{"compound": "Rh2Pt9Cu", "space_group": "P4/mmm", "method": "ML-DFT-r2SCAN", "largest spin moment within a sphere [μB]": 0.74}
{"compound": "SrV6Sn4", "space_group": "R-3m", "method": "ML-DFT-r2SCAN", "largest spin moment within a sphere [μB]": 1.55}
{"compound": "CrBF6", "space_group": "P-1, triclinic", "method": "ML-r²SCAN+U", "largest spin moment within a sphere [μB]": 2.41}
{"compound": "thallium neptunium plutonium sulfide Tl2NpPuS4", "space_group": "P2/m, monoclinic", "method": "ML-r²SCAN+rVV10", "largest spin moment within a sphere [μB]": 4.55}
{"compound": "lanthanum molybdenum phosphide LaMo2P2", "space_group": "I4/mmm, tetragonal", "method": "ML-DFT-r2SCAN", "largest spin moment within a sphere [μB]": 0.28}
{"compound": "WCo2Cr intermetallic", "space_group": "I4/mmm, tetragonal", "method": "ML-DFT-r2SCAN", "largest spin moment within a sphere [μB]": 1.61}
{"compound": "NiZn4 intermetallic", "space_group": "Cmce, orthorhombic", "method": "ML-DFT-r2SCAN", "largest spin moment within a sphere [μB]": 0.33}
{"compound": "Ca2RuSi2", "space_group": "C2/m", "method": "ML-DFT-r2SCAN", "largest spin moment within a sphere [μB]": 0.14}
{"compound": "scandium tantalum molybdenum oxide Sc2TaMoO6", "space_group": "C2/c, monoclinic", "method": "ML-r²SCAN+U", "largest spin moment within a sphere [μB]": 1.72}
{"compound": "UNaSiO2", "space_group": "Cmcm, orthorhombic", "method": "ML-DFT-r2SCAN", "largest spin moment within a sphere [μB]": 1.85}
{"compound": "CaSc3Mn4O10", "space_group": "Pc", "method": "ML-r²SCAN+U", "largest spin moment within a sphere [μB]": 4.10}
{"compound": "CsGdS2", "space_group": "R-3m", "method": "ML-r²SCAN+rVV10", "largest spin moment within a sphere [μB]": 6.98}
{"compound": "Sc3TaCo4 intermetallic", "space_group": "Pmmm, orthorhombic", "method": "ML-DFT-r2SCAN", "largest spin moment within a sphere [μB]": 1.30}
{"compound": "FeLaSrAs4O10", "space_group": "Pc, monoclinic", "method": "ML-r²SCAN+U", "largest spin moment within a sphere [μB]": 3.96}
{"compound": "barium scandium iridium oxide Ba3ScIrO6", "space_group": "R-3c, rhombohedral", "method": "ML-r²SCAN+U", "largest spin moment within a sphere [μB]": 0.86}
{"compound": "Au2Ir3 intermetallic", "space_group": "R-3m, rhombohedral", "method": "ML-DFT-r2SCAN", "largest spin moment within a sphere [μB]": 0.40}